Predictions of a model fitted to DFT for known or invented materials.

According to ML-r²SCAN, YIrB₄ (space group Cmmm, orthorhombic) has a largest phonon frequency in the Brillouin zone of 965 cm-1.